formula	space group	system	theory	defect formation enthalpy ΔH_f [eV]
monoclinic WSb2O6	P21	neutral missing O atom (v_O), O-rich	ML-r²SCAN	3.8
monoclinic potassium lanthanum yttrium telluride (K2LaYTe4)	P21/m	neutral missing La atom (v_La), La-rich	ML-r2SCAN+rVV10	7.6
Ti3Fe3Ir3Ga2Ge	Imm2	neutral Ti vacancy, Ti-rich	ML-r²SCAN	2.2
rhombohedral aluminum chromium titanium oxide (Al3Cr4TiO12)	R-3	neutral missing O atom (v_O), O-rich	ML-r²SCAN	5.9
monoclinic barium cobalt manganese oxide (BaCo2Mn2O8)	C2/m	neutral missing O atom (v_O), O-rich	ML-r2SCAN+U	2.9
tetragonal intermetallic ScIn	I-4	neutral missing Sc atom (v_Sc), Sc-rich	ML-r²SCAN	1.5
rhombohedral intermetallic V2MoCr	R-3m	neutral missing Mo atom (Va_Mo), Mo-rich	ML-r²SCAN	3.3
monoclinic V3SeF7	C2/c	neutral missing F atom (Va_F), F-rich	ML-r²SCAN	5.4